{"compound": "AsCoP(210) surface", "space_group": "Pnma", "method": "an ML model of the study of adsorption in HSE06 (starting from r2SCAN+rVV10's structures)", "adsorption energy of O by HSE06 [eV]": 0.8}
{"compound": "Si25.5Al9.4O65.1 glass", "method": "ML-r²SCAN", "remark": "a learned potential made the glass", "estimated gap with tail states [eV]": 4.9}
{"compound": "Li2Ge2O5", "space_group": "Ccc2", "method": "ML-r²SCAN", "estimated band gap [eV]": 4.1}
{"compound": "YCrO3(100)/CuGaS2(101)", "method": "ML-r2SCAN+rVV10 with HSE06 band edges", "valence offset (film less substrate) [eV]": -1.6}
{"compound": "NbLi4KO5", "space_group": "P-1", "system": "point defect V_O", "method": "ML-DD-RSH-CAM", "remark": "further charges may be stable", "transition level above valence band (+1/0) [eV]": 4.8}
{"compound": "HfSr3Ge2O9", "space_group": "P-3m1", "method": "ML-r²SCAN", "shear modulus [GPa]": 121}
{"compound": "Nb dissolved in Co (hcp) at 400 K", "method": "ML-r²SCAN", "free energy of segregation to grain boundaries [eV]": -0.5}
{"compound": "GaMnY3S7", "space_group": "P6_3", "method": "ML-r2SCAN and HSE06", "static permittivity": 16}
{"compound": "Ba3Co on a-ZrO2", "method": "ML-r²SCAN", "remark": "a learned potential made the glass", "unrelaxed work of separation [J/m²]": 2.8}
{"compound": "monolayer GaS on HfN(100)", "method": "ML-r2SCAN+rVV10 with HSE06 band edges", "remark": "this method failed a lab check", "electron barrier [eV]": 0.6}
{"compound": "Nb", "space_group": "Im-3m", "system": "dilute Si solute", "method": "ML-r²SCAN", "heat of solution from its element [eV]": -1.1}
{"compound": "Zn2FeP3O8", "space_group": "R-3m", "method": "ML-HSE06", "electronic permittivity": 3.6}